At the ML-DFT (r2SCAN) level, WRu on amorphous HfO2 with 2 O/nm² between them (remark: a learned potential made the glass) shows a unrelaxed work of separation of 2.74 J/m².